Estimates, from a fitted model

ML-estimated ΔH_f [eV/atom]
SrMg(CO3)2, -2.43
Cs2KI3, -1.76
RbSbO2, -1.65
Ce3NdZrSbO12, -3.37
TiCd2.1In0.9, -0.13
As2B2O14Rb6Sr3, -2.39
Eu6SbN3O6, -2.52
Rh2VGe (I4/mmm), -0.50
Li2SiI6 (Fm-3m), -0.83
Ti3P4, -1.08
CeC2O6, -2.20
Fe0.06Pt0.94S1.92, -0.37
Sm2Mg4Si2O11, -3.41
rubidium tetrafluorobromate(III) (RbBrF4), -1.68
Ga5Sb3Te3, -0.37
copper(III) fluoride (CuF3), -1.59
Ho5P3, -1.41
SGe2, -0.24
K8SiTe6, -1.06
Ga3AuO6 (P-1), -1.68
CeLi2 (P63/mmc), 0.01
Sm1.96Eu0.04O3, -3.78
Sr2MgN2, -0.76
K3C60, 0.02